Output of a DFT surrogate for materials that may not exist (not simulated directly).

ML-DFT-r2SCAN predicts that Hf3In12Ga7Co8Sn2 in P4mm has a rigidity modulus of 53 GPa.

ML-r2SCAN+rVV10 gives monolayer GaSe on NiAl(110) an unrelaxed work of separation W$_{sep}$ of 0.3 J/m^2.

ML-r2SCAN+D4 predicts that Mn$_{4}$Al$_{3}$Si$_{4}$ in P4/mmm, no. 123 has a bulk modulus B of 176 GPa.

ML-r2SCANh gives barium orthosilicate (Ba$_{2}$SiO$_{4}$) in Pbca, no. 61 (remark: without LO-TO splitting) a maximum zone-center phonon frequency (no LO-TO splitting) of 951 cm-1.

ML-DFT-r2SCAN predicts that DyHo2AlNiS7 in P21 has a formation enthalpy of -1.8 eV/atom.

ML-DFT-r2SCAN gives the (10-11) surface of Mn2Mo3WN8 in P-6m2 a work function Φ of 4.6 eV.

ML-DFT-PBEsol gives Ti$_{3}$Ir$_{2}$ZnC in Fd-3m, no. 227 a bulk modulus B of 226 GPa.

ML-r2SCAN+rVV10 gives orthorhombic KO(010)/orthorhombic Rb$_{2}$PtS$_{2}$(013) (remark: this method failed a lab check) a work of separation of 0.5 J/m^2.

ML-HSE06+SOC predicts that an In$_{x}$Ga$_{1-x}$P (x = 0.3125)/MgS heterostructure on GaAs(110) (remark: this method failed a lab check) has a ΔE$_{v}$ (first layer relative to the second layer) of 2.2 eV.

ML-DFT-HSE06 gives Ta$_{18}$Fe$_{3}$S$_{14}$ in Ama2, no. 40 an estimated band gap of 0.0 eV.

ML-DFT (LDA) gives CoGaTe$_{3}$ in P-62m, no. 189 an estimated band gap of 0.0 eV.

ML-DFT-HSE06 gives CuAl2SnO6 in Pnma an estimated band gap of 3.6 eV.

ML-r2SCAN+rVV10 gives two-layer SnH (remark: this method failed a lab check) a work of separation of 0.28 J/m^2.

ML-DFT-r2SCAN gives the (110) surface plane of tetragonal AlAuLi2As2 in No. 122 an ionisation energy of 4.3 eV.

an ML model of the study of a defect (r2SCAN, against HSE06's band edges) predicts that interstitial P in DyZnAsO in P63mc (remark: further charges may be stable) has a ΔH$_{f}$ of the defect at E$_{F}$ = E$_{VBM}$ + E$_{g}$/2 in its most favorable growth limit of 3.1 eV.

ML-DFT-r2SCAN gives Al$_{10}$Co$_{5}$P$_{2}$Ir$_{3}$(010) surface in Fmmm, no. 69 a surface energy σ of 1.5 J/m^2.

ML-DFT-r2SCAN gives Ba$_{2}$YBiO$_{6}$ in Fm-3m, no. 225 a rigidity modulus of 76 GPa.

ML-DFT-r2SCAN predicts that the (110) surface of Al2SnSe in I-42d has a surface energy σ of 0.6 J/m^2.

ML-DFT-r2SCAN gives CsRbAgBi3Te6 in C2/c (temperature: 300) an average LTC at room temperature excluding isotope scattering, from r2SCAN Boltzmann transport calculations of 0.4 W m⁻¹ K⁻¹.

ML-r2SCAN+rVV10 gives Ca$_{4}$Ir$_{5}$P$_{2}$(001) surface in P2/m, no. 10 a work function Φ of 2.6 eV.

ML-DFT-r2SCAN predicts that HfPd$_{2}$Ag in P4/mmm, no. 123 has a bulk modulus B of 161 GPa.

ML-DFT-r2SCAN gives CaZn(211) surface in Pm-3m, no. 221 a work function Φ of 2.9 eV.

ML-DFT-r2SCAN predicts that Ba$_{8}$CaCd$_{7}$Sn$_{2}$Pd$_{14}$Au$_{7}$ in R3, no. 146 has a bulk modulus B of 66 GPa.

ML-r2SCAN+rVV10 with HSE06 band edges predicts that the cubic HfRu(110)/chalcopyrite MgGeAs$_{2}$(100) interface (remark: this method failed a lab check) has an electron injection barrier of 0.9 eV.